# Properties predicted by machine learning (not first-principles results)

When Mo2Mg (I4/mmm) is calculated with ML-r2SCAN+rVV10, the bulk modulus is 137 GPa.
When CaPr6Dy6Si4Bi (P-4m2) is calculated with ML-r2SCAN meta-GGA, the bulk modulus is 54 GPa.
We ran ML-r2SCAN meta-GGA on Li3Y3Fe3Pd10Au (P1) and found that its bulk modulus is 112 GPa.
We ran ML-r2SCAN meta-GGA on FrRh5S8 (C2/m) and found that its bulk modulus is 80 GPa.
When Mg2Rh2B (I4/mmm) is calculated with ML-r2SCAN meta-GGA, the bulk modulus is 121 GPa.
When BiLa3Se6 (P21/m) is calculated with ML-r2SCAN meta-GGA, the bulk modulus is 51.8 GPa.
When GaZr3N2 (P63/mmc) is calculated with ML-DFT (PBEsol), the bulk modulus is 182 GPa.
When CaHf6Mg2W3C12 (P-6m2) is calculated with ML-DFT (PBEsol), the bulk modulus is 215 GPa.